SrGaO3 (Pm) | ML-DFT-HSE06 | high-frequency relative permittivity 3.25
monoclinic Ga3InN4 (Cm, no. 8) | ML-DFT-r2SCAN | electronic part of the relative permittivity at the r²SCAN level 5.98
tetragonal AuCoF6 (I-4c2, no. 120) | ML-r2SCAN+U and HSE06 | high-frequency relative permittivity 3.01
monoclinic Ag3Nb2Li3Te4Se4 (C2, no. 5) | ML-r2SCAN and r2SCAN+rVV10 | high-frequency relative permittivity 5.86
monoclinic VGaBa2O6 (P21/c, no. 14) | ML-DFT-HSE06 | high-frequency relative permittivity 5.03
hexagonal SnBe4CaO7 (P63mc, no. 186) | ML-DFT-r2SCAN | electronic part of the relative permittivity at the r²SCAN level 3.30
tetragonal SrTiO3 (strontium titanium trioxide) (P4mm, no. 99) | ML-DFT-HSE06 | high-frequency relative permittivity 4.89
monoclinic Be7H16C7N2O (P21, no. 4) | ML-DFT-r2SCAN | high-frequency relative permittivity 2.81
rhombohedral RhSm2Rb2O7 (R-3c, no. 167) | ML-r2SCAN and HSE06 | high-frequency relative permittivity 5.28
triclinic AuWIrBa3O9 (P-1, no. 2) | ML-r2SCAN and HSE06 | high-frequency relative permittivity 5.45
triclinic K2MnBiAsH2Au2 (P1, no. 1) | ML-DFT-r2SCAN | high-frequency relative permittivity 9.5
monoclinic MnBiO4 (C2, no. 5) | ML-HSE06, on the structure from r2SCAN+U | high-frequency relative permittivity 5.93
orthorhombic CuSiF7 (Imma, no. 74) | ML-r2SCAN and HSE06 | high-frequency relative permittivity 2.31
hexagonal Ba2CrO6 (P63/mmc, no. 194) | ML-r2SCAN and HSE06 | high-frequency relative permittivity 3.91
orthorhombic SnZn2SiN4 (Pmn21, no. 31) | ML-DFT-HSE06 | high-frequency relative permittivity 5.28
orthorhombic VAgK2S4 (Fddd, no. 70) | ML-DFT-r2SCAN | electronic part of the relative permittivity at the r²SCAN level 4.50
In3SbSe3 (Pmn21) | ML-r2SCAN and r2SCAN+rVV10 | high-frequency relative permittivity 8.6
rhombohedral V2Al6MnSbO15 (R-3m, no. 166) | ML-DFT-HSE06 | high-frequency relative permittivity 3.68
rhombohedral La4ErK5Se2S8 (R-3m, no. 166) | ML-DFT-r2SCAN | electronic part of the relative permittivity at the r²SCAN level 4.56
monoclinic V4SrBa3O12 (P21/m, no. 11) | ML-r2SCAN+U and HSE06 | high-frequency relative permittivity 4.45
monoclinic In2CdTe3Se (P21/m, no. 11) | ML-DFT-r2SCAN | electronic part of the relative permittivity at the r²SCAN level 8.0
triclinic CuMoO4·H2O (P-1, no. 2) | ML-r2SCAN and HSE06 | high-frequency relative permittivity 3.42
trigonal InScTeO6 (P-31c, no. 163) | ML-r2SCAN+U and HSE06 | high-frequency relative permittivity 3.86
tetragonal SnBaAs2 (I-42d, no. 122) | ML-r2SCANh | high-frequency relative permittivity 10.3
orthorhombic Ga2YLaO6 (Fddd, no. 70) | ML-r2SCAN and PBEsol+U | high-frequency relative permittivity 4.39
rhombohedral CrAuS2 (R-3m, no. 166) | ML-DFT-HSE06 | high-frequency relative permittivity 8.2
cubic Al2Ir4Ta3P3 (P-43m, no. 215) | ML-DFT-r2SCAN | electronic part of the relative permittivity at the r²SCAN level 18.8
triclinic C14H14N4 (P-1, no. 2) | ML-DFT-HSE06 | high-frequency relative permittivity 3.00
Ga3O3N (R-3m) | ML-DFT-HSE06 | high-frequency relative permittivity 4.16
tetragonal AlMgZnPN4 (I-4, no. 82) | ML-DFT-r2SCAN | electronic part of the relative permittivity at the r²SCAN level 4.52
monoclinic HgCa2Se3 (Cc, no. 9) | ML-DFT-HSE06 | high-frequency relative permittivity 4.85
La3BiFe2O8 (P4mm) | ML-DFT-HSE06 | high-frequency relative permittivity 5.24